| formula | symmetry | system | functional | remark | result |
|---|---|---|---|---|---|
| Na₂Ge₂O₅ (sodium digermanate) | Pbca, orthorhombic | As dopant on an O site, under the most favorable growth conditions for the defect | ML-r2SCAN with HSE06 band edges | further charges may be stable | formation energy with Fermi level in mid gap 2.4 eV |
| Dy₂PdGeO₆ | Imma, orthorhombic | O interstitial, under the most favorable growth conditions for the defect | ML-r2SCAN with HSE06 band edges | further charges may be stable | formation energy with Fermi level in mid gap 1.9 eV |
| Li₂SnO₃ (lithium metastannate) | P-42m, tetragonal | vanadium dopant on a Li site, under the most favorable growth conditions for the defect | ML-r2SCAN with HSE06 band edges | further charges may be stable | formation energy with Fermi level in mid gap 0.3 eV |
| Cu₂HgSn₂S₅ | Cm, monoclinic | vacant Hg site, under the most favorable growth conditions for the defect | ML-r2SCAN with HSE06 band edges | further charges may be stable | formation energy with Fermi level in mid gap 0.9 eV |
| Be₂SnGeSb₄ | I-4, tetragonal | vanadium dopant on a Sn site, under the most favorable growth conditions for the defect | ML-r2SCAN with HSE06 band edges | further charges may be stable | formation energy with Fermi level in mid gap 1.2 eV |
| CuMg₂GaSe₄ | I-42m, tetragonal | Te dopant on a Se site, under the most favorable growth conditions for the defect | ML-r2SCAN with HSE06 band edges | further charges may be stable | formation energy with Fermi level in mid gap 0.3 eV |
| AgScHfS₄ | Imma, orthorhombic | P dopant on a S site | an ML model of the study of a defect (r2SCAN+rVV10, against HSE06's band edges) | further charges may be stable | defect's formation energy in mid-gap, under the growth that favours it 1.8 eV |
| PdGeS₃ | C2/m, monoclinic | N dopant on a S site, under the most favorable growth conditions for the defect | ML-r2SCAN+rVV10 with HSE06 band edges | further charges may be stable | formation energy with Fermi level in mid gap 3.0 eV |
| SrSiO₃ (strontium metasilicate) | C2/c, monoclinic | P dopant on a Si site, under the most favorable growth conditions for the defect | ML-r2SCAN with HSE06 band edges | further charges may be stable | formation energy with Fermi level in mid gap 0.1 eV |
| Mg₂Cd₃Te₅ | I-4m2, tetragonal | Mg-on-Cd antisite defect, under the most favorable growth conditions for the defect | ML-r2SCAN+rVV10 with HSE06 band edges | further charges may be stable | formation energy with Fermi level in mid gap 0.0 eV |
| ZrS₂ (zirconium disulphide) | P-3m1, trigonal | As dopant on a S site | an ML model of the study of a defect (r2SCAN+rVV10, against HSE06's band edges) | further charges may be stable | defect's formation energy in mid-gap, under the growth that favours it 1.6 eV |
| ZnBe₄S₅ | P2₁, monoclinic | Be interstitial, under the most favorable growth conditions for the defect | ML-r2SCAN+rVV10 with HSE06 band edges | further charges may be stable | formation energy with Fermi level in mid gap 2.9 eV |